Estimates, from a fitted model

For each compound: ML-estimated enthalpy of formation [eV per atom]; ML-estimated T_m [kelvin]; ML-estimated heat conductivity [W/m·K]; ML-estimated Debye characteristic temperature [kelvin]
As3P = -0.01 830 5.8 244
KCu = 0.15 590 41.9 152
MgPt = -0.80 2000 175 297
F6Rb2Ca = -2.82 760 1.63 234
In1.74Pd0.26 = -0.21 520 39.6 152
Li4ZnW3O12 = -2.31 1200 2.29 399
Ta2Se5 = -0.78 1400 2.18 187
As2Ce = -1.14 1700 2.25 275
Sr4Si3I6O7 = -2.57 1200 1.26 209
NaAlSiH2S5 = -0.93 760 1.40 283
Ga5O10P = -2.34 1800 5.3 546
Na2FeSnSe4 = -0.77 940 1.20 185
SnCl4 = -1.07 290 1.25 135
Ce0.97Sb1.5As0.5 = -1.01 1600 2.13 224
GaCu2 = -0.10 900 96 340
CsAgS = -0.83 940 0.61 131